Surrogate-model predictions

1. HfO2, Pd(i) in charge state 0, monoclinic: ML-predicted r2SCAN migration barrier 2.37 eV